Output of a DFT surrogate for known or invented materials:

Zn2Bi2S5 (P-3m1), point defect Bi_i by ML-hybrid DFT (HSE06) (remark: further charges may be stable) -> transition level above valence band (+1/0) 1.50 eV
low-pressure Mg3BN3, point defect C_N by ML-r2SCAN with HSE06 band edges (remark: further charges may be stable) -> transition level above valence band (+1/0) 0.18 eV
MgSc2S4 (R3), point defect V_Mg by ML-r2SCAN with HSE06 band edges (remark: further charges may be stable) -> transition level above valence band (+1/0) 0.58 eV
Zr3Au3Bi4 (I-43d), point defect H_i by ML-hybrid DFT (HSE06) (remark: further charges may be stable) -> transition level above valence band (+1/0) 0.80 eV